Surrogate-model predictions

| Compound | Space group | Case | Method | Result |
|---|---|---|---|---|
| zinc-blende GaSb | - | 1NN complex of one Cu atom in an interstitial position with the Ge_Ga substitutional defect | ML-HSE06 | binding energy (positive if they attract) (Fermi level at the valence band's top) -0.23 eV |
| monoclinic HfO2 | - | 1NN complex of the F_i defect with Mn on the Hf sublattice | ML-predicted HSE06 | binding energy (positive if they attract) (Mn_Hf(0) + F_i(-1) → Mn_Hf–F_i(-1)) 0.46 eV |
| diamond (carbon) | - | defect pair of vanadium at a substitutional site and a lattice vacancy | ML-predicted HSE06 hybrid DFT | pair binding energy for (vanadium(C)–V(C))• formed from vanadium(C)• + V(C)× (positive means attraction) 6.6 eV |
| diamond cubic Si | Fd-3m | extra, interstitial N atom next to a Si_i interstitial | ML-estimated HSE06 | binding energy (positive if they attract) (N_i(-1) + Si_i(0) → N_i–Si_i(-1)) 2.8 eV |
| wurtzite GaN | P63mc | single I atom replacing N paired with a single Be interstitial at nearest-neighbour distance | ML-HSE06 | charge-conserving binding energy for I_N(0) + Be_i(+2) + 2 e⁻ → I_N–Be_i(0) 0.59 eV |
| In0.5Ga0.5As, with In and Ga in alternate (001) planes (the real alloy is mostly random) | - | Ag in place of one Ga atom next to a Si atom occupying an As site | ML-estimated HSE06 | association energy for Ag_Ga(-1) + Si_As(-1) → Ag_Ga–Si_As(-2) -0.13 eV |
| ZrSiO4 | I41/amd | F_O-Ta_Si complex | estimated HSE06 | binding energy of the -3 complex 1.39 eV |
| monoclinic ZrO2 | - | C_Zr-Mn_i pair | estimated HSE06 | binding energy (positive if they attract) (C_Zr(-2) + Mn_i(0) → C_Zr–Mn_i(-2)) 2.43 eV |
| 4H-SiC | - | complex of a B atom occupying a C site and F on the C site | estimated HSE06 | reaction energy gain for B_C(-1) + F_C(+1) → B_C–F_C(0) 1 eV |
| zinc-blende AlAs | - | Cl_As-Si_As complex | surrogate HSE06 | binding energy for E_F pinned at mid-gap 0.74 eV |
| Hf0.5Zr0.5O2 in hafnia's polar orthorhombic form, with Hf and Zr in alternate (001) planes | - | lutetium atom occupying a hafnium site beside lanthanum at a hafnium site | estimated HSE06 | binding energy for La_Hf(+1) + Lu_Hf(+1) → La_Hf–Lu_Hf(+2) 0.81 eV |
| zinc-blende GaAs | - | Te_As-Y_Ga pair | surrogate HSE06 | stabilization energy of the pair in Te_As(+1) + Y_Ga(0) → Te_As–Y_Ga(+1) 0.05 eV |